Surrogate-model predictions

C (space group Fd-3m), Te migration by the interstitial mechanism, diamond-cubic, charge 0 by ML-HSE => migration barrier 6.3 eV
zinc telluride, vacancy-mediated iron diffusion on the zinc sublattice, q=-2 by surrogate HSE => migration barrier 1.37 eV
aluminum arsenide, fluorine diffusing interstitially, q=+1 by ML-HSE => migration barrier 1.87 eV
GeO2 (space group P42/mnm), C migration by the interstitial mechanism, rutile, charge 0 by ML-predicted r²SCAN => migration barrier 1.79 eV